Surrogate-model predictions

compound	symmetry	case	method	remark	result
4H-SiC	-	C_Si-Cu_i pair	ML-predicted HSE06	-	binding energy associated with C_Si(0) + Cu_i(0) → C_Si–Cu_i(0) 1.55 eV
Si	Fd-3m	+1 state of Sn on the Si site paired with a Si vacancy, diamond-cubic	ML-r2SCAN	-	activation energy for migration 1.66 eV
polar orthorhombic HfO2	-	complex of Li on the Hf site and a Sr atom occupying a Hf site	ML-HSE06	shallow levels aren't counted	-2/-3 thermodynamic level (from VBM) 1.69 eV